The numbers that follow are not calculations or measurements: all are machine-learned estimates of what the specified method would give. Some random noise has been added.

We consider the (Ptᵢ–Alᵢ) defect complex in diamond-cubic Ge, for which the ML-predicted HSE06 complex binding energy (neutral pair from neutral constituents, energy cost of separating the pair) is 0.9 eV.
The Eb for neutral defects (positive = bound) obtained with ML-predicted HSE06 for niobium on the lanthanum site next to chlorine on the oxygen site in rhombohedral perovskite LAO is 1.0 eV.
The interface segregation energy (lowest-energy interface site minus semiconductor bulk site) obtained with ML-predicted r2SCAN for the C_i defect located at the Ge(001)/Pt3Si (cementite type) boundary (remark: an idealized interface) is -2.1 eV.
Question: For a cluster of one Mg substituted next to a vacancy in Si-I after capturing the Cr_i defect, what is the neutral-interstitial binding energy in ML-predicted HSE06? Answer: 2.2 eV.
For an interstitial Li atom at the ErSb (rock salt)/SiGe(110) interface (remark: an idealized interface), the ML-predicted r2SCAN interface segregation energy (lowest-energy interface site minus semiconductor bulk site) is -1.0 eV.
The association energy for neutral pair from neutral constituents (energy released on pairing) obtained with ML-predicted HSE06 for a pair made of a cobalt interstitial and a substitutional magnesium impurity at the aluminum site (Co_i–Mg_Al) in wurtzite AlN (P63mc) is about 5.35 eV.
